Estimates for ideal, clean interfaces

Q: What does ML-estimated r2SCAN+rVV10 give for molybdenum mononitride (10-10)/Zr3Te (110)?
A: The interfacial work of separation is 4.55 J m⁻².